ML-r²SCAN+U predicts that Na2ZrHfO6 (P21/c) has an elastic constant (C44) of 73.0 GPa.